Learned estimates of DFT results for real and hypothetical materials (not simulated directly)

ML-r²SCAN gives tetragonal VW<sub>2</sub>Ni (P4/mmm) an optical dielectric constant (imaginary part, 633 nm) of 31.0. ML-r²SCAN predicts that orthorhombic SrMg<sub>3</sub>Ti<sub>2</sub> (Immm) has an optical dielectric constant (imaginary part, 633 nm) of 21.6.